Formula & Symmetry & Method & Remark & Result \\
\hline
Br in Al at 550 K & - & ML-DFT-r2SCAN & - & Gibbs free energy of grain boundary segregation -1.6 eV \\
monolayer ZrS3 on Y(0001) & - & ML-r2SCAN+rVV10 & - & work per unit area to rigidly separate the interface 5.9 J/m2 \\
amorphous Sr66Hf34 oxide & - & ML-DFT-r2SCAN & a learned potential made the glass & static dielectric constant ε0 14 \\
triclinic C18H32ZnN2O16 & P-1, triclinic & ML-r2SCAN+rVV10 & - & estimated VBM–CBM gap 3.0 eV \\